Estimates, from a fitted model

# ML-estimated band gap [electronvolts]; ML-estimated thermal conductivity [W/(m K)]; ML-estimated θ_D [kelvins]; ML-estimated isotropic shear modulus [GPa]; ML-estimated bulk modulus [GPa]
Ca0.8Sr0.2Al2O4 is 6.80, 3.67, 620, 62, 108
CrCI<sub>3</sub>Br<sub>2</sub> is 1.40, 0.97, 130, 7.2, 12.1
P<sub>2</sub>Sn is 0.88, 15.0, 310, 34.2, 52
KBa<sub>2</sub>Cu<sub>3</sub>Se<sub>5</sub> is 0.57, 0.64, 200, 18.2, 38.3
Bi<sub>2</sub>Se<sub>2.7</sub>S<sub>0.3</sub> (R-3m) is 0.36, 0.90, 180, 20.7, 42.9
Ge<sub>0.55</sub>Sn<sub>0.45</sub>Sb<sub>2</sub>Te<sub>4</sub> is 0.38, 0.62, 170, 18.7, 34.2
Si<sub>0.999</sub>Te<sub>0.001</sub> is 1.14, 105, 630, 65, 97
Cr3SiHg2Tl3Te10 is 0.50, 0.431, 130, 12.5, 26.9
La<sub>2</sub>Ge<sub>2</sub>WS<sub>2</sub>O<sub>8</sub> is 3.12, 2.22, 340, 39.8, 89
Ti0.9V0.1S2 is 0.57, 3.81, 330, 27.7, 46.9
Sn<sub>0.6</sub>Ge<sub>0.4</sub>S is 1.32, 0.93, 230, 20.7, 38.4
Cu<sub>0.9</sub>Ni<sub>0.1</sub>N<sub>3</sub> is 3.59, 3.20, 250, 10.4, 17.1
Na<sub>3</sub>Be(BO<sub>2</sub>)<sub>5</sub> is 4.82, 2.33, 490, 28.6, 44.9
ZnGa<sub>6</sub>Se<sub>4</sub>S<sub>18</sub> is 2.47, 1.60, 230, 14.0, 23.2
CuAl<sub>0.3</sub>Ga<sub>0.7</sub>Te<sub>2</sub> is 1.46, 3.85, 230, 24.9, 52
Te<sub>3</sub>N<sub>2</sub> is 1.15, 2.50, 170, 15.4, 27.2
NdAgO<sub>2</sub> (R-3m) is 3.41, 4.78, 250, 28.0, 102
CaYLiSe3 is 3.02, 2.20, 270, 28.1, 46.1
BaYSc<sub>2</sub>O<sub>5</sub> is 4.64, 4.17, 500, 79, 139
Gd(InSe2)3 is 1.06, 0.76, 200, 20.6, 47.5
NiSe<sub>0.9</sub>S<sub>0.1</sub> (P6<sub>3</sub>/mmc) is 0.13, 6.5, 290, 35.2, 99
Si0.92Ge0.08C is 2.85, 133, 1100, 187, 215
PrAs<sub>0.92</sub>F<sub>0.08</sub>S is 1.04, 1.84, 310, 46.1, 85
Na<sub>3</sub>WO<sub>4</sub>F (Pnma) is 5.06, 1.75, 330, 23.3, 42.2